Estimates, from a fitted model

compound | ML-estimated band gap [eV]
Rb2Y6O13: 4.18
Na2La2SnS6: 2.51
Rb3Er3SiO8: 5.37
In0.89Ga0.11P: 1.50
Ce9Ge6Bi2S24I9: 1.90
KNa2P: 1.37
Cd13Si4Ag2Se22: 1.92
Br6Cs2KTl: 2.22
CsZn0.08W1.92O6: 3.19
Al0.7B0.3As: 1.83
ZnS0.76Se0.24: 3.25
LiV2FeO7: 1.75
Be0.2Cd0.8S (F-43m): 2.84
RbInSe3: 2.00
Cu2.55Cd0.45LiSn2O6: 2.03
Cs3ErBr6: 5.43
Na2ZnSnTe4: 1.01
MgBi2Te6: 0.33
In1.94Zn0.06O3: 3.53
Tl2ReCl6: 2.08
Br9Cr2Ga: 2.11
In0.72Ga0.28P: 1.68
Cs2Gd2Ho4Ge3O16: 4.97
RbAlSnS4: 3.00